Learned estimates of DFT results for materials that may not exist (not simulated directly)

[ML-r²SCAN with HSE06 band edges] Cu2C2Se3O in C2, substitutional Mg impurity at the Cu site, in the growth that favours it most (remark: further charges may be stable): formation energy ΔEf with the Fermi level at the center of the bandgap = 1.97 eV